Machine-learning estimates, not calculations

* fcc Co (110)/cubic V3Sb (100) junction: estimated r2SCAN+rVV10 work of interfacial separation 4.52 J/m^2
* rock-salt InTe (100)/tetragonal HfSiS (001) junction: estimated r2SCAN+rVV10 work of interfacial separation 0.34 J/m^2